Estimates from a network trained on simulations for possibly hypothetical materials (not calculations)

Formula; Space group; Case; Theory; Remark; Result
Pm-3m CoGa(110) on R-3 TiNb3O6(11-20); -; -; ML-r2SCAN+rVV10; this method failed a lab check; interface separation energy 1.1 J/m2
Be2GaTeSe5; Cmc21; -; ML-r2SCAN+rVV10; -; predicted band gap 0.0 eV
Sn5PdZn12O24; No. 2; -; ML-r2SCANh; -; formation energy per atom -1.6 eV per atom
PbZn2Pt6Al3; No. 139; -; ML-r²SCAN; -; formation energy per atom -0.8 eV per atom
Bi2Te2S; No. 166; point defect Li_i; an ML model of the study of a defect (r2SCAN+rVV10, against HSE06's band edges); further charges may be stable; energy of formation of the defect with the Fermi energy at the gap centre, in the growth limit that favours it 0.2 eV
amorphous Ge42Si32B18Hf8 oxide; -; -; ML-r2SCAN with HSE06's shift; "a learned potential made the glass; this method failed a lab check"; predicted band gap energy by the Tauc method 5.6 eV
Bi2SmO4Br; No. 34; -; ML-HSE06; -; high-frequency dielectric constant ε_∞ 5.1
P-3m1 La2O2Se(0001) on F-43m Li2AgSb(100); -; -; ML-r2SCAN+rVV10 with HSE06 band edges; -; valence band step from Li2AgSb to La2O2Se -2.9 eV
WTi2O7; No. 12; -; ML-r²SCAN; -; m_h* 3.2 mₑ
PNTe; No. 2; -; ML-r2SCAN+rVV10; -; formation energy per atom 0.0 eV per atom
K4Ba3Sr3Li3AlH22; P-1; -; ML-r²SCAN; -; electronic contribution to the dielectric constant from r2SCAN 3.4
(010) IrTiO4 surface; No. 65; -; ML-RPBE; -; RPBE adsorption energy of OOH 3.7 eV
Zn0.52Ga0.2In0.16Sn0.12O1.3 glass; -; -; ML-r2SCAN+rVV10; a learned potential made the glass; formation energy E_f -1.7 eV per atom
interface of InP with In0.75Al0.25As0.5P0.5, pseudomorphic on GaSb(001); -; -; ML-HSE06+SOC; this method failed a lab check; valence band step from In0.75Al0.25As0.5P0.5 to InP -0.1 eV
Te0.77Al0.14Sb0.09 glass; -; -; ML-r2SCAN+rVV10; a learned potential made the glass; ρ 5.4 g/cc
(201) Pb3CaS4 surface; No. 65; -; ML-r2SCAN+rVV10; -; ionization potential (IP) 4.5 eV
GaCoZr2; No. 123; -; ML-r²SCAN; -; free-carrier plasma frequency 3.0 eV
monolayer MoSe2 on RuO2(110); -; -; ML-r2SCAN+rVV10; -; work of separation without relaxation 0.4 J/m2
Au5Co2; No. 15; -; ML-r²SCAN; -; modulus of rigidity 32 GPa
Sr-doped Co at 400 K; -; -; ML-r²SCAN; -; Gibbs free energy of grain boundary segregation -2.0 eV
Ga5Sb3O12; P-3c1; -; ML-r2SCAN+rVV10; -; compression modulus 68 GPa
Bi3AlP4; P-43m; neutral Bi vacancy, Bi-rich; ML-r2SCAN+rVV10; -; E_f 1.3 eV
TiCu on ZnSe(001); -; -; ML-r²SCAN; -; specific interface energy γ_i -0.1 J/m2
In2CrCa3; No. 164; -; ML-r²SCAN; -; formation energy per atom -0.3 eV per atom